Estimates, from a fitted model

Columns: ML-estimated bulk modulus [gigapascals]; ML-estimated mean atomic volume [Å³ per atom]; ML-estimated energy of formation [eV/atom]
CoSbP2SeO9 | 53 13.3 -1.79
S2O5 | 9.2 16.0 -1.18
Ba3S0.01Mo0.99NbO8.5 | 68 15.3 -2.96
Fm-3m K2SeI6 | 14.4 40 -0.69
EuMnSe3 (europium manganese selenide) | 55 23 -1.34
Y2Se3 | 55 28 -2.14
Tb4Se2.95O0.05N2 | 74 23 -2.07
intermetallic LaGa4Pt | 94 19.3 -0.71
LaCo4P12 | 150 14.3 -0.60
EuO2 (europium oxide) | 167 13.1 -2.91
intermetallic Al3Sc0.5Y0.5 (Pm-3m) | 82 18.3 -0.49
intermetallic MnCu2 | 99 13.0 -0.02
LiMnAs3O9 | 82 12.0 -1.70
Sr2MgC2O7 | 77 12.3 -2.64
Be0.04Ba0.96FeS2.5 (beryllium barium iron sulfide) | 46.7 24 -1.39
Al0.18Fe0.82O2H | 143 8.7 -1.65
Ga2GeBi | 56 26 -0.05
P4/nmm LaSbSe | 69 28 -1.65
intermetallic Co2W | 277 12.1 -0.02
C2/c ZnMg(SiO3)2 | 123 10.3 -2.94
P4Ag2O11 | 49.4 12.9 -2.01
Rb3P0.7As0.3 | 14.2 41 -0.39
YAu3 | 112 19.3 -0.66
Pm-3m Pb3MgV2O9 | 69 14.1 -2.09